F3 Li3 Pd1 Se1 [P1̄] was studied in ML-DFT-r2SCAN, where its K0 equals 49 GPa. Within ML-DFT-r2SCAN, As7 B1 Ni8 Ti1 Zr7 [Pm] is found to have a K0 of 165 GPa. Within ML-r²SCAN+U, Ba1 F6 In1 Mg1 [P3m1] is found to have a K0 of 62 GPa. Co5Pt6Cu [C2] was studied in ML-DFT-r2SCAN, where its K0 equals 225 GPa. Within ML-DFT-r2SCAN, Hf1 Ir1 Ta1 [Pmmn] is found to have a K0 of 207 GPa. Ge5Cr4Fe [P4/mmm] was studied in ML-DFT-r2SCAN, where its K0 equals 101 GPa. Within ML-DFT-r2SCAN, Cs1 Cu6 F24 Fr3 Sc2 [C2/m] is found to have a K0 of 57 GPa. Within ML-DFT-r2SCAN, Ag3 Cu1 Se2 [Ibam] is found to have a K0 of 44 GPa. Pd4AuAl [C2/m] was studied in ML-DFT-r2SCAN, where its K0 equals 172 GPa. Within ML-DFT-r2SCAN, Ba2 Ca1 In3 La3 O18 Ti3 [P1̄] is found to have a K0 of 160 GPa. Y2Ni2O5 [Pnma] was studied in ML-r²SCAN+U, where its K0 equals 148 GPa. Within ML-DFT-r2SCAN, Al8 As3 Ga7 Na7 V12 [R3m] is found to have a K0 of 50 GPa. O20 V1 Zr9 [P1] was studied in ML-r²SCAN+U, where its K0 equals 188 GPa. Within ML-DFT-r2SCAN, Rb2Na4Si6O15 [I41] is found to have a K0 of 42 GPa. Within ML-DFT-r2SCAN, C3 Cu2 N1 S6 Ta12 [P6̄] is found to have a K0 of 207 GPa. Co3 Er1 Si2 [C2/m] was studied in ML-DFT-r2SCAN, where its K0 equals 164 GPa. Ag4 Mg1 Y3 [P4/mmm] was studied in ML-DFT-r2SCAN, where its K0 equals 70 GPa. K2 O3 Si1 [P2₁2₁2₁] was studied in ML-DFT-PBEsol, where its K0 equals 41 GPa. Within ML-DFT-r2SCAN, Ag1 Al7 Ba2 [P4mm] is found to have a K0 of 56 GPa. Within ML-r²SCAN+D4, Ag3 Au1 S2 [I4₁32] is found to have a K0 of 61 GPa. Within ML-DFT-r2SCAN, U5Fe2Co2Ge17 [Cmmm] is found to have a K0 of 105 GPa. Within ML-r²SCAN+U, B1 Cs2 H1 O2 [C2/m] is found to have a K0 of 20 GPa. La2Sc3SiC6 [Cmmm] was studied in ML-DFT-r2SCAN, where its K0 equals 126 GPa. Within ML-DFT-r2SCAN, Co2 Sn1 Zr1 [Fm3̄m] is found to have a K0 of 161 GPa.